Neural-network predictions

1. orthorhombic Nb<sub>2</sub>C (100) on trigonal Sm<sub>2</sub>O<sub>2</sub>S (01-11): ML-r²SCAN+rVV10 with HSE06 band edges (remark: this method failed a lab check; 4f levels left out) n-type barrier height 0.8 eV
2. a-TiO<sub>2</sub> gate dielectric on InAlAs<sub>2</sub>: ML-r²SCAN with hybrid band edges (remark: a learned potential made the glass; this method failed a lab check) CBO (barrier for electrons) 0.4 eV
3. Ba<sub>3</sub>Ga<sub>3</sub>N<sub>5</sub>(100) slab (C2/c, monoclinic): ML-r2SCAN ionization potential 1.9 eV
4. LiMoO<sub>6</sub>Sb (Pna2<sub>1</sub>, orthorhombic): ML-r2SCAN predicted bandgap 2.8 eV
5. NbF<sub>5</sub> (niobium(V) fluoride) (Pnma, orthorhombic): ML-r²SCAN+rVV10 average electron effective mass 8 m₀
6. BiNa<sub>3</sub>Se<sub>3</sub>(010) slab (Pnma, orthorhombic): ML-r²SCAN+rVV10 ionization potential 4.9 eV
7. YNi<sub>3</sub>/ZnO (10-10) Schottky junction: ML-r²SCAN with HSE06 band edges (remark: this method failed a lab check) n-type barrier height -0.3 eV
8. BrCl<sub>2</sub>F<sub>6</sub>H<sub>3</sub>Zn<sub>3</sub> (P2<sub>1</sub>/m, monoclinic): ML-r2SCAN average electron effective mass 0.5 m₀
9. Ag<sub>2</sub>GaK<sub>2</sub> (Immm, orthorhombic): ML-r2SCAN modulus of rigidity (G) 10 GPa
10. Ba<sub>5</sub>Lu<sub>8</sub>Mn<sub>4</sub>O<sub>21</sub> (I4/m, tetragonal): ML-r²SCAN+U (remark: without LO-TO splitting) highest Γ-point phonon frequency 614 cm^-1
11. a-Al<sub>0.8</sub>La<sub>0.2</sub>O<sub>1.5</sub> gate dielectric on Si: ML-r²SCAN with hybrid band edges (remark: a learned potential made the glass; this method failed a lab check) CBO (barrier for electrons) 1.8 eV
12. AgB<sub>5</sub>HfV<sub>2</sub>Zr<sub>2</sub> (I-42m, tetragonal): ML-r2SCAN average linear thermal expansivity at T = 300 K 7 ppm/°C
13. a-GeAsSe (atomic ratio Ge:As:Se = 35:61:4): ML-HSE06 (remark: a learned potential made the glass) predicted gap without tail states 1.6 eV
14. amorphous Tl28Ge8S64: ML-r²SCAN+rVV10 (remark: a learned potential made the glass) density 4.5 g cm⁻³
15. junction between La<sub>0.5</sub>Bi<sub>0.5</sub>Al<sub>0.5</sub>Sc<sub>0.5</sub>O<sub>3</sub> and CaZrO<sub>3</sub> on Ba<sub>0.5</sub>Sr<sub>0.5</sub>Hf<sub>0.75</sub>Ti<sub>0.25</sub>O<sub>3</sub>(001): an ML model of a dielectric-dependent hybrid + SOC (remark: this method failed a lab check) conduction band lineup (CaZrO<sub>3</sub> measured from La<sub>0.5</sub>Bi<sub>0.5</sub>Al<sub>0.5</sub>Sc<sub>0.5</sub>O<sub>3</sub>) 1.3 eV
16. a-AsPS (atomic ratio As:P:S = 3:17:80): ML-r²SCAN with HSE06's shift (remark: a learned potential made the glass; this method failed a lab check) predicted optical band gap (Tauc) 2.4 eV